Crystal  Space group  Case  Theory  Remark  Result
tetragonal Co$_4$GaAl$_7$Si$_4$  #81  (001)-oriented surface  ML-RPBE  -  adsorption energy of N by RPBE -0.72 eV
HfIr$_3$(110)/YCuO$_2$(10-10) Schottky contact  -  -  ML-r2SCAN+rVV10 with HSE06 band edges  this method failed a lab check  electron barrier 1.97 eV
B2WSe2S3  Fmmm  Se migration by the interstitial mechanism, charge: 3, path: the easiest  ML-HSE06 on a learned potential's paths  -  migration barrier 0.40 eV
orthorhombic Sc$_3$SiN$_4$F  #62  -  ML-r2SCAN meta-GGA  -  shear modulus 101 GPa
monoclinic SnB$_2$O$_5$  #14  -  ML-r2SCAN meta-GGA  -  static dielectric constant 9.6
Mo7TeO24  P1  neutral O vacancy, O-rich  ML-r2SCAN meta-GGA  -  formation energy 1.09 eV
monoclinic Co$_2$As$_2$O$_5$  #5  -  ML-r2SCAN+U  -  bulk modulus 39.8 GPa
single-layer HfS$_2$ on an Ag(110) electrode  -  -  ML-r2SCAN+rVV10 with HSE06 band edges  this method failed a lab check  electron barrier 0.23 eV
stack of two InI$_3$ monolayers  -  -  ML-r2SCAN+rVV10  this method failed a lab check  work of separation 0.185 J/m²
tetragonal Pt$_3$Sn$_{15}$Cu$_2$Mn$_9$Y$_6$  #107  -  ML-DFT (PBEsol)  -  resistivity at 300 K 85 μΩ cm
stack of two ReNa$_2$Cl$_6$ monolayers  -  -  ML-r2SCAN+rVV10  this method failed a lab check  work of separation 0.224 J/m²
monoclinic ZrSiSn$_6$O$_{16}$  #15  -  ML-r2SCAN meta-GGA  -  mean lattice thermal conductivity with one isotope of each element at 300 K by the Boltzmann equation in r2SCAN 14.0 W/(m K)
tetragonal Ag$_3$Ti$_2$Cl$_2$F$_5$  #123  -  ML-r2SCAN meta-GGA  -  resistivity at 300 K 41.3 μΩ cm
Au$_3$Y on amorphous ZrO$_2$  -  -  ML-r2SCAN meta-GGA  a learned potential made the glass; this method failed a lab check  effective work function 3.92 eV
monoclinic Ge$_2$AsS$_2$  #12  -  ML-r2SCAN meta-GGA  -  shear modulus 16.7 GPa
amorphous Si42Al41Sr17 oxide  -  -  ML-r2SCAN+rVV10  a learned potential made the glass  Young's modulus 79 GPa
amorphous Si54Al39Ti7 oxide  -  -  ML-r2SCAN meta-GGA  a learned potential made the glass  predicted gap with tail states 3.22 eV
rhombohedral RhOF  #148  antisite O on the F sublattice  ML-HSE06 hybrid DFT  further charges may be stable  transition level above valence band (+1/0) 0.09 eV
Al$_{0.25}$Ga$_{0.75}$As$_{0.5}$P$_{0.5}$/Ga$_{0.9375}$In$_{0.0625}$As heterostructure on a (110) GaAs substrate  -  -  ML-HSE06+SOC  this method failed a lab check  electron barrier from the first layer into the second -0.35 eV
Ca2Hf7O16  R-3  Er on Hf's site  ML-r2SCAN with HSE06 band edges  further charges may be stable; 4f levels left out  transition level above valence band (0/-1) 0.89 eV
MgIrTeO6(10-12) surface  P-31c  -  ML-r2SCAN meta-GGA  -  surface energy 1.08 J/m²
spinel Sc$_2$ZnS$_4$  -  -  ML-r2SCANh  -  formation energy -1.91 eV per atom
monoclinic Zn$_3$AgY$_3$  #12  -  ML-r2SCAN meta-GGA  -  formation energy -0.34 eV per atom
ScPt(110)/Ag$_2$ZnSnS$_4$(103) Schottky contact  -  -  ML-r2SCAN+rVV10 with HSE06 band edges  this method failed a lab check  electron barrier 0.24 eV
tetragonal GaInAg$_2$Se$_4$  #82  -  ML-r2SCAN meta-GGA  -  mean lattice thermal conductivity with one isotope of each element at 300 K by the Boltzmann equation in r2SCAN 0.65 W/(m K)
Mo$_3$Ni on amorphous HfO$_2$  -  -  ML-r2SCAN meta-GGA  a learned potential made the glass; this method failed a lab check  effective work function 3.95 eV
monoclinic Ti$_2$In$_2$O$_7$  #12  Ga on the Ti site, in the growth that favours it most  ML-r2SCAN with HSE06 band edges  further charges may be stable  formation energy with Fermi level in mid gap 0.75 eV
monoclinic C$_4$H$_2$Br$_2$N$_2$  #14  -  ML-r2SCAN+rVV10  -  mean electron effective mass 4.0 electron masses
In$_{0.1875}$Al$_{0.6875}$Ga$_{0.125}$As/AlP$_{0.25}$As$_{0.75}$ heterostructure on a (001) InSb substrate  -  -  ML-HSE06+SOC  this method failed a lab check  hole barrier from the first layer into the second 0.09 eV
Pnma GdGaO3(100) on P41212 SiO2(001), fit 2  -  -  ML-r2SCAN+rVV10 with HSE06 band edges  4f levels left out  valence offset (film less substrate) 1.09 eV
trigonal phosphorus trioxide  #164  -  ML-r2SCAN+rVV10  -  predicted band gap 3.34 eV
monoclinic Mg$_2$OS  #5  -  ML-r2SCAN meta-GGA  -  predicted band gap 3.41 eV